a Ca0.5Ba0.5HfO3/KNb0.25Ta0.75O3 heterostructure on a (001) KTaO3 substrate was studied in an ML model of a dielectric-dependent hybrid+SOC (remark: this method failed a lab check), where its electron barrier from the first layer into the second equals -2.29 eV.
The (101) surface of Sr3InP3 in Pnma (from the bulk band edges) was studied in ML-HSE06 hybrid DFT, where its ionization energy equals 2.85 eV.
Within ML-r2SCAN meta-GGA, Cu/Ge site exchange in HfCuGe in Pnma, #62 (charge: 0) is found to have an energy to exchange two nearby atoms of 1.49 eV.
LiFeV2O7 in Cc, #9 was studied in ML-r2SCAN+U, where its hole mass equals 7.9 m_e.
Within ML-r2SCAN+rVV10, a film of Ca4P2O (101) (I4/mmm) on Cu2ZnGeTe4 (100) (I-4) (remark: this method failed a lab check) is found to have a work of separation of 1.10 J/m².
Within ML-r2SCAN+rVV10, V_Mg× in ordered Mg0.8Zn0.2Se in R3m, #160 (Mg-rich) is found to have a formation energy of 5.47 eV.
Within ML-r2SCAN meta-GGA, the TaOGe(101) surface in Pnma, #62 is found to have a work function of 4.40 eV.
the GeW2AsSe4(0001) surface in P-6, #174 (from the bulk band edges) was studied in ML-r2SCAN+rVV10, where its ionization energy equals 4.94 eV.
Cs2In4O7 in P-31m, #162 was studied in ML-r2SCAN meta-GGA, where its predicted band gap equals 2.17 eV.
a SrHfO3/Sr0.5Ba0.5ZrO3 heterostructure on a (001) Ba0.5Pb0.5Zr0.5Ge0.5O3 substrate was studied in an ML model of a dielectric-dependent hybrid+SOC (remark: this method failed a lab check), where its hole barrier from the first layer into the second equals -0.03 eV.
Fe_Si in CaMgSi in Pnma, #62 was studied in ML-r2SCAN with HSE06 band edges (remark: further charges may be stable), where its transition level above valence band (+1/0) equals 0.07 eV.
a film of Ar (100) (Fm-3m) on SnF3 (100) (Fm-3m) was studied in ML-r2SCAN+rVV10 (remark: this method failed a lab check), where its work of separation equals 0.12 J/m².
glassy Ni–Zr–W–Y (67 at.% Ni, 13 at.% Zr, 13 at.% W and 7 at.% Y) was studied in ML-r2SCAN meta-GGA (remark: a learned potential made the glass; the modulus is about 15% above a fully relaxed glass's), where its Young's modulus equals 116 GPa.
the SrTe(001) surface in P2_12_12_1, #19 (from the bulk band edges) was studied in ML-r2SCAN+rVV10, where its ionization energy equals 4.63 eV.
Mg2Pt3Bi in P4/mmm, #123 was studied in ML-r2SCAN meta-GGA, where its predicted band gap equals 0.00 eV.
Within ML-r2SCAN meta-GGA, SrTlAg2IrF13 in C2, #5 is found to have an electron effective mass of 8.7 electron masses.
MgTiO3 in P-1, #2 was studied in ML-HSEsol, where its static dielectric constant equals 9.1.
GaBO3 (10-14) (R-3c) covered by Li2PdO2 (001) (Immm) was studied in ML-r2SCAN+rVV10 with HSE06 band edges, where its valence offset (film less substrate) equals 3.11 eV.
The (0001) surface of Sr3Er4ZnP4O4 in R-3 was studied in ML-r2SCAN meta-GGA (remark: 4f levels left out), where its ionization energy equals 3.27 eV.
Within ML-r2SCAN meta-GGA, a-HfO2 covered by crystalline PdTiN2, interfacial oxygen 2 nm⁻² (remark: a learned potential made the glass) is found to have a unrelaxed work of separation of 3.26 J/m².
Within ML-r2SCAN+rVV10 with HSE06 band edges, Cu2O (111) (Pn-3m) covered by Al2O3 (100) (C2/m) is found to have a valence offset (film less substrate) of -2.67 eV.
Within ML-r2SCAN with HSE06 band edges, V_B in Rb3BN2 in P2_1/c, #14 (remark: further charges may be stable) is found to have a transition level above valence band (0/-1) of 2.31 eV.
Within ML-r2SCAN meta-GGA, La3Nb5Tl2O20 in Cmc2_1, #36 is found to have a static dielectric constant of 75.
Within ML-r2SCAN+rVV10 with HSE06 band edges, single-layer MoS2 supported on Pd (110) (remark: this method failed a lab check) is found to have an electron barrier of 0.91 eV.